| crystal | symmetry | theory | result |
|---|---|---|---|
| P63/mmc Ti(0001) on Pna21 BeCl2(100) | - | ML-r²SCAN+rVV10 | interface dipole barrier 0.35 eV |
| Nb2Ni9Al | F-43m, no. 216 | ML-DFT (r2SCAN) | interband imaginary permittivity ε″ at 1 eV 54.8 |
| K4Li2Ag3Sb3S12 | I-4 | ML-r²SCAN+rVV10 shifted to the HSE06 gap | n_o(589 nm) 2.50 |
| SrSiAs2 | C2/c, no. 15 | ML-r²SCAN shifted to the HSE06 gap | limiting efficiency of a 0.5-micrometre-thick solar cell based on the direct absorption spectrum 17.4 % |
| Sc5SbSe5 | C2/m, no. 12 | ML-r²SCAN+rVV10 | interband imaginary permittivity ε″ at 1 eV 4.98 |
| BaGa2O4 | Fd-3m, no. 227 | ML-r²SCAN shifted to the HSE06 gap | threshold energy for direct absorption of 10 per micrometer 5.43 eV |
| tetragonal Nb3B2(111)/rhombohedral Bi(0001) interface | - | ML-r²SCAN+rVV10 | work function of Nb3B2 minus that of Bi 0.06 eV |
| BiCuO(AsO4) | P-1, no. 2 | ML-hybrid DFT (HSE06) | predicted smallest valence-to-conduction band separation at the same k-point 4.01 eV |
| RbTlYF5 | Cmcm, no. 63 | ML-DFT (r2SCAN) | bandgap (r2SCAN, SOC not included) 4.92 eV |
| Sr2LaPt4In3 | P-4m2, no. 115 | ML-DFT (r2SCAN) | Fermi-level DOS including spin-orbit effects 0.530 per eV per atom |
| LiFe5Te2S6 | P-1, no. 2 | ML-DFT (r2SCAN) | absorptance averaged over the solar spectrum in the opaque limit 58.2 % |
| SrInSN | Pca21, no. 29 | ML-hybrid DFT (HSE06) | calculated density 4.68 g/cm^3 |
| CdV2(S2O7)2 | Pnn2, no. 34 | ML-r²SCAN+U and HSE06 | Δn 0.087 |
| CaClBr | P4/nmm | ML-r²SCAN and r²SCAN+rVV10 | refr. index 1.78 |
| NaCaBO3 | P212121, no. 19 | ML-DFT (r2SCAN) | E-modulus 98 GPa |
| Nb2NiGa3 | Pmmn, no. 59 | ML-DFT (r2SCAN) | resistivity–mean free path product along the best axis 17.9 ×10⁻¹⁶ Ω m² |
| H21C20N7Cl4O7 | R-3m, no. 166 | ML-r²SCAN+rVV10 shifted to the HSE06 gap | threshold energy for direct absorption of 10 per micrometer 4.19 eV |
| AgMg2AlS4 | Pmn21, no. 31 | ML-r²SCAN+rVV10 and r²SCAN | maximum longitudinal piezoelectric stress coefficient 0.41 C m⁻² |
| KUI6 | P-31m, no. 162 | ML-r²SCAN+rVV10 | calculated density 4.55 g/cm^3 |
| K2RuSeNCl5 | Pnma | ML-r²SCAN+SOC | spin splitting Δ_CB 0.0 meV |
| Y6GaS4 | Cmcm, no. 63 | ML-DFT (r2SCAN) | absorptance averaged over the solar spectrum in the opaque limit 44.6 % |
| CsKZnSn | P21/m, no. 11 | ML-DFT (r2SCAN) | predicted band gap volume deformation potential 0.32 eV |
| Cr4SnTe8 | P4/m, no. 83 | ML-r²SCAN+rVV10 | calculated density 6.16 g/cm^3 |
| Ir4GaSi3 | P-3m1, no. 164 | ML-DFT (r2SCAN) | interband imaginary permittivity ε″ at 5 eV 9.7 |